At the ML-r²SCAN+U level, monoclinic V<sub>2</sub>MoF<sub>8</sub> in C2/m shows an elastic tensor component C<sub>33</sub> of 149 GPa. At the ML-r2SCAN level, rhombohedral Ca<sub>2</sub>Ni<sub>3</sub>As in R-3m shows an elastic tensor component C<sub>33</sub> of 169 GPa. At the ML-r2SCAN level, orthorhombic Ba<sub>3</sub>InOMg<sub>2</sub> in Imm2 shows an elastic tensor component C<sub>33</sub> of 46 GPa. According to ML-r2SCAN, tetragonal Ba<sub>4</sub>Sr<sub>2</sub>LaSc<sub>2</sub>Zn<sub>9</sub>Ga<sub>12</sub> in P-4m2 has an elastic tensor component C<sub>33</sub> of 77 GPa. According to ML-r2SCAN, orthorhombic Ba<sub>2</sub>NiSn<sub>3</sub> in Fmmm has an elastic tensor component C<sub>33</sub> of 84 GPa. At the ML-r²SCAN+U level, orthorhombic NiP<sub>2</sub>N<sub>4</sub> in Imma shows an elastic tensor component C<sub>33</sub> of 398 GPa. At the ML-r²SCAN+rVV10 level, SrLaAsTe in R3m shows an elastic tensor component C<sub>33</sub> of 81 GPa. At the ML-r2SCAN level, Nb8Ni in I4/mmm shows an elastic tensor component C<sub>33</sub> of 260 GPa. According to ML-r2SCAN, rhombohedral Si<sub>4</sub>BRh<sub>10</sub>C in R-3m has an elastic tensor component C<sub>33</sub> of 366 GPa. At the ML-r2SCAN level, orthorhombic YCo<sub>6</sub>Ga<sub>6</sub> in Immm shows an elastic tensor component C<sub>33</sub> of 253 GPa. At the ML-r²SCAN+rVV10 level, orthorhombic Ba<sub>5</sub>Al<sub>2</sub>Se<sub>8</sub> in Cmce shows an elastic tensor component C<sub>33</sub> of 68 GPa. According to ML-r²SCAN+U, orthorhombic Co<sub>2</sub>(PSe<sub>4</sub>)(SeH) in Pnnm has an elastic tensor component C<sub>33</sub> of 73 GPa.